Machine-learning estimates, not calculations

Pm-3m NbIr3(100) on Pm-3m CsPbF3(110) | ML-estimated r²SCAN+rVV10 (remark: this method failed a lab check: work of separation) | work of separation per unit area 1.3 J/m²
BaSb2O6 (11-20) [P-31m] covered by Mg2PN3 (100) [Cmc2_1] | ML-estimated r²SCAN+rVV10 | work of separation per unit area 1.5 J/m²
P4/mmm TaRu(101) on Pnma HfSi(110) | ML-estimated r²SCAN+rVV10 | work of separation per unit area 3.5 J/m²
Pnma PtGe(001) on Fm-3m MgS(100) | ML-estimated r²SCAN+rVV10 (remark: this method failed a lab check: work of separation) | work of separation per unit area 0.7 J/m²